# Values estimated by a neural network for materials that may not exist (not simulated directly)

When a holmium-on-cadmium substitution in Zn₄CdTe₄S (Imm2) is calculated with ML-hybrid DFT (HSE06) (remark: further charges may be stable; 4f levels left out), the trap level Et − Ev (1+/0) is 1.96 eV.
We ran ML-DFT (r2SCAN) on Ga2TiO5 (C2/c) (at 300 K) and found that its kL (no isotope scattering) is 3.6 W m-1 K-1.
We ran ML-hybrid DFT (HSE06) on La₂Te₃O₁₂ (R3̄c) and found that its electronic contribution to the dielectric constant is 3.06.
We ran ML-DFT (r2SCAN) on the Ni₂MgAs₂ (111) surface (C2/m) and found that its surface formation energy is 0.71 J/m^2.
We ran ML-r2SCAN+rVV10 on Fm-3m Rh(111) on P42/n Ag4SiO4(110) (remark: this method failed a lab check) and found that its ideal work of separation (W_sep) is 1.85 J/m^2.
When melt-quenched amorphous GaSiTeOx (Ga:Si:Te = 60:21:19) is calculated with ML-r2SCAN+rVV10 (remark: a learned potential made the glass), the formation energy per atom is -2.05 eV per atom.
We ran ML-r2SCAN+U on the GaAlMn₂F₁₀ (001) surface (Immm) and found that its E_vac − E_VBM is 7.41 eV.
When langasite-type Fe₃Ba₃SbSi₂O₁₄ is calculated with ML-r2SCAN+U and HSE06, the electronic contribution to the dielectric constant is 3.40.
When melt-quenched amorphous Hf-Al-O-N (cation ratio Hf:Al = 95:5, N/(N+O) = 0.41) is calculated with ML-r2SCAN with HSE06's shift (remark: a learned potential made the glass; this method failed a lab check), the estimated Tauc-plot optical bandgap is 3.42 eV.
When a magnesium-on-yttrium substitution in BiYO₃ (Pnma) (in the growth that favours it most) is calculated with ML-r2SCAN with HSE06 band edges (remark: further charges may be stable), the defect formation energy at mid-gap is -0.16 eV.
We ran ML-r2SCAN+rVV10 on a-Pb–C (62 at.% Pb and 38 at.% C, mass density 2.454 g cm⁻³) (remark: a learned potential made the glass) and found that its modulus of elasticity in tension is 62 GPa.
When Ir₂TaMg (Pmmm) is calculated with ML-DFT (r2SCAN), the bulk modulus K is 216 GPa.
When Zn₂Mg₉Ba₃P₁₂O₄₄ (P1̄) is calculated with ML-DFT (r2SCAN), the shear modulus G is 54 GPa.
When a cesium vacancy defect in Hf₄CsO₇N (Cm) is calculated with ML-hybrid DFT (HSE06) (remark: further charges may be stable), the acceptor ionization energy (0/1−) is 0.86 eV.
When Cu₂La (Cmcm) is calculated with ML-DFT (r2SCAN), the free-carrier plasma frequency is 3.97 eV.
We ran ML-r2SCAN+rVV10 on Bi₂Ba₄Te (I4/mmm) and found that its electron effective mass m* is 0.29 m_e.